Compound & Space group & Case & Functional & Remark & Result \\
\hline
barium indium strontium silicon oxide glass (In/(Ba+In+Sr+Si) = 0.25, Sr/(Ba+In+Sr+Si) = 0.03, Si/(Ba+In+Sr+Si) = 0.01) & - & - & ML-r2SCAN+rVV10 & a learned potential made the glass & Young's modulus of elasticity 44.7 GPa \\
Pd(111) on ZnWO4(010) (wolframite structure) & - & - & ML-r2SCAN+rVV10 with HSE06 band edges & - & ΦBn 1.12 eV \\
CaBiSiO4Cl & P2/c & - & ML-r2SCAN+rVV10 & - & predicted energy gap 4.01 eV \\
Tl4GaBr5 & I4/mmm & - & ML-r2SCAN+rVV10 & without LO-TO splitting & highest-frequency Γ mode without LO–TO splitting 143 1/cm \\
UMg3Zn4 & P4/mmm & (1 1 2) slab & an ML model of the study of adsorption in HSE06 (starting from r2SCAN's structures) & - & CO adsorption energy (HSE06) -1.32 eV \\
NaLu2AgTe4 & P-1 & - & ML-HSE06 & - & predicted energy gap 1.53 eV \\
Ti9Ge6PtO32 & Cm & Pt-site Eu & ML-r2SCAN with HSE06 band edges & further charges may be stable & E(+1/0) - E_VBM 0.86 eV \\
CoGaF5 & C2/c & - & ML-r2SCAN+U and HSE06 & - & static k value 7.2 \\